# A fitted model's guesses for materials that may not exist (not simulated directly)

[ML-r2SCAN+rVV10] amorphous Sb38B24Ga16Se22 (remark: a learned potential made the glass): Young's modulus = 48 GPa
[ML-r2SCAN+rVV10] rubidium tantalum chloride (Rb3Ta2Cl9) (No. 194) (remark: without LO-TO splitting): ω_max(Γ) = 350 cm-1